Surrogate-model predictions

The manganese–boron complex (Mn_{Al}–B_{Al}) in AlN was studied in surrogate HSE (remark: shallow levels aren't counted), where its (2+/+) double donor level above the valence band equals 0.84 eV.

Mg on O's site next to interstitial K in MgO (Fm-3m) was studied in estimated HSE (remark: shallow levels aren't counted), where its (5+/3+) transition level above the valence band equals 2.22 eV.

The tantalum–nitrogen complex (Ta_{Ge}–N_{O}) in quartz-type GeO2 was studied in surrogate HSE (remark: shallow levels aren't counted), where its (2+/+) double donor level above the valence band equals 0.75 eV.

The lithium–vacancy complex (Li_{i}–v_{O}) in OZn was studied in ML-estimated HSE (remark: shallow levels aren't counted), where its (3+/+) transition level above the valence band equals 1.14 eV.